Rough figures, taken from calculations and perturbed at random

α-Al2O3, 1NN complex of Hf at a site normally held by Al with a single Al vacancy | approximate HSE06 (remark: v_Al can rearrange into a lower defect) | fixed-charge binding energy for Hf_Al(+1) + v_Al(-3) → Hf_Al–v_Al(-2): 1.91 eV
HfO2 in Pca21, 1NN complex of a single Mg atom replacing Hf with an interstitial H atom | approximate HSE06 (remark: the host may rearrange around Mg_Hf(0)) | neutral-state association energy: 4.96 eV
HfZrO4 in Pc, La on Hf's site next to Sc on Hf's site, an ordered alloy | approximate HSE06 (remark: the host may rearrange around La_Hf–Sc_Hf(0)) | binding energy for all-neutral constituents: 1.14 eV
Si-I, As substituting for Si paired with P on the Si site | approximate HSE06 | binding energy (positive if they attract) (between neutral defects): 0.66 eV
cubic Y2O3 in Ia-3, Ge on Y's site next to a vacancy of O | approximate HSE06 | binding energy, neutral complex from neutral partners: 2.34 eV
β-Si3N4, 1NN complex of P on the Si sublattice with a single Ge atom replacing Si | approximate HSE06 | energy lowering upon pairing, Ge_Si(0) + P_Si(+1) → Ge_Si–P_Si(+1): 0.26 eV
MgO in Fm-3m, O vacancy paired with the O vacancy | approximate HSE06 | fixed-charge binding energy (q = +3): -0.37 eV
zircon, ZrSiO4, F-on-O substitution immediately neighbouring P substituting for Si | approximate HSE06 | neutral binding energy: 2.93 eV
monoclinic ZrO2, Cl_O substitutional defect directly beside an empty O lattice site | approximate HSE06 | energy lowering upon pairing, Cl_O(+1) + v_O(+1) → Cl_O–v_O(+2): 0.16 eV
wurtzite AlN, substitutional Ga on the Al sublattice next to a V_N vacancy | approximate HSE06 | binding energy associated with Ga_Al(0) + v_N(0) → Ga_Al–v_N(0): 1.22 eV
3C-SiC, one O atom in place of a host C atom immediately neighbouring substitutional N on the C site | approximate HSE06 | neutral binding energy: -0.58 eV
α-quartz SiO2, P in place of one Si atom beside C at an O site | approximate HSE06 (remark: C_O–P_Si(-1) is lower with its parts further apart) | binding energy (positive if they attract) (C_O(-2) + P_Si(+1) → C_O–P_Si(-1)): 3.39 eV
bulk 2H-MoS2, Re atom occupying a Mo site beside F in place of one S atom | approximate HSE06 (remark: the donor level of Re_Mo is probably too deep) | charge-conserving binding energy for F_S(0) + Re_Mo(0) → F_S–Re_Mo(0): 0.16 eV
wurtzite GaN, nearest-neighbor pair of tin at a gallium site and indium in place of one gallium atom | approximate HSE06 | charge-conserving binding energy for In_Ga(0) + Sn_Ga(+1) → In_Ga–Sn_Ga(+1): -0.33 eV
diamond, nearest-neighbor pair of substitutional Be on the C sublattice and Be on the C site | approximate HSE06 | binding energy (attraction positive) for Be_C(-1) + Be_C(-1) → Be_C–Be_C(-2): 2.47 eV
bixbyite In2O3 in Ia-3, Zn on In's site next to a vacancy of In | approximate HSE06 (remark: the host may rearrange around Zn_In–v_In(0); the host may rearrange around v_In(+1)) | binding energy (positive if they attract) (Zn_In(-1) + v_In(+1) → Zn_In–v_In(0)): 0.9 eV